This document contains no calculations or measurements, only machine-learned estimates of what each named method would give. Some random noise has been added.

The short answer is that the ML-r2SCAN relaxed adhesion energy (work per area to split the interface, minimized over which surface keeps the impurity) for a layer of Ni(111) on a substrate of Hf-ended orthorhombic perovskite-type SrHfO3(010) with Cl at 1/2 monolayer coverage sandwiched between them (remark: not checked against measurements) is 0.2 J/m².
Checked the ML-r2SCAN relaxed adhesion energy (work per area to split the interface, minimized over which surface keeps the impurity) for Cr(110)/MnP-type NiGe(011) with 9.8e14 B atoms per square centimetre between film and substrate (remark: not checked against measurements) and got about 3.22 J/m2.
Within ML-r2SCAN, the separation energy per unit area (after relaxation, impurity kept on the side that minimizes the energy) for an interface holding N at an areal density of 9.6 nm^-2 between Au(111) and A-type sesquioxide-type La2O3(0001) (remark: not checked against measurements) comes to 0.1 J/m2.
For the relaxed interfacial work of separation for TaN-ended tungsten carbide-type TaN(10-11) covered first with 7.9 atoms/nm² of Cl and then with Bi(0001) (remark: not checked against measurements), the ML-r2SCAN value is 0.0 J/m².
Applied to Tl(0001) in contact with rock salt-type TaC(001) across an interface containing O at a dose of 7.1e14 cm^-2 (remark: not checked against measurements), ML-r2SCAN gives the relaxed separation work as about 1.44 J/m2.
